Surrogate-model predictions

[ML-predicted r²SCAN+rVV10] rhombohedral MoB2(10-11) on tetragonal ZrSiSe(001): W_sep = 1.7 J m⁻²
[ML-predicted r²SCAN+rVV10] tetragonal Hf5Te4(110) on monoclinic As2Te3(001) (remark: this method failed a lab check: work of separation): W_sep = 0.8 J m⁻²
[ML-predicted r²SCAN+rVV10] Pm-3m LaZn(110) on I-42m Cu2WS4(001) (remark: this method failed a lab check: work of separation): W_sep = 1.2 J m⁻²
[ML-predicted r²SCAN+rVV10] trigonal Ag2F(10-10) on L21 Co2FeAl(111): W_sep = 2.3 J m⁻²
[ML-predicted r²SCAN+rVV10] film of Zn(0001) on Zr-terminated SrZrO3(010) (remark: this method failed a lab check: a work of adhesion's change between two substrates): W_sep = 0.8 J m⁻²
[ML-predicted r²SCAN+rVV10] cubic YB12(110) on cubic Y2O3(110) (remark: this method failed a lab check: work of separation): W_sep = 2.3 J m⁻²
[ML-predicted r²SCAN+rVV10] tetragonal BaSrTi2O6(100) [perovskite (110)] on columbite CaNb2O6(100): W_sep = 1 J m⁻²
[ML-predicted r²SCAN+rVV10] cubic Mg2Sn(111) on cubic GaAs(110): W_sep = 0.7 J m⁻²